Approximate values from a learned model for known or invented materials (not calculations)

With ML-r²SCAN with HSE06 band edges, we obtain for Yb on top of 6H-SiC(000-1) (remark: this method failed a lab check) an electron barrier of 2.00 eV.
With ML-DFT-r2SCAN, we obtain for amorphous 64.9TiO2–21.6La2O3–13.5Ta2O5 (mol%) (remark: a learned potential made the glass) a static dielectric constant of 25.0.
With ML-DFT-r2SCAN, we obtain for Co52W39Mo9 amorphous alloy (remark: a learned potential made the glass) a density of 14.07 g/cm³.
With ML-DFT-r2SCAN, we obtain for Sr3ScCrO6 (space group R-3c) (remark: without LO-TO splitting) a highest zone-center phonon of 615 cm-1.
With ML-r²SCAN+rVV10, we obtain for C5H9Br3O2 (space group P21/m) a hole mass of 4.4 m_e.
With ML-HSE06 with spin–orbit coupling, we obtain for Si/Si1−xGex (x = 0.40625), strained to Ge (001) (remark: this method failed a lab check) an electron barrier from the first layer into the second of 0.34 eV.
With ML-HSE06 with spin–orbit coupling, we obtain for InxGa1−xP (x = 0.75)/AlxGa1−xAs (x = 0.5), strained to InP (001) (remark: this method failed a lab check) an electron barrier from the first layer into the second of 0.36 eV.
With ML-DFT-r2SCAN, we obtain for Zr2Ga on c-BN(110) an interface energy of 2.49 J/m².
With ML-RPBE, we obtain for the (10-10) surface plane of NaLiMgTiGe2 (space group P3m1) an adsorption energy of OH by RPBE of -1.37 eV.
Calculations on Mg2TeSe (space group R3m) with ML-r²SCAN+rVV10 yield a mean lattice thermal conductivity with one isotope of each element at 300 K by the Boltzmann equation in r2SCAN of 12.8 W/(m K).
With an ML model of a dielectric-dependent hybrid with spin–orbit coupling, we obtain for BaSnO3/BaxPb1−xTiO3 (x = 0.5), strained to KTaO3 (001) (remark: this method failed a lab check) a hole barrier from the first layer into the second of -1.43 eV.
Calculations on Ca72P21Mg7 amorphous alloy with ML-DFT-r2SCAN (remark: a learned potential made the glass; the modulus is about 15% above a fully relaxed glass's) yield a Young's modulus of 27.3 GPa.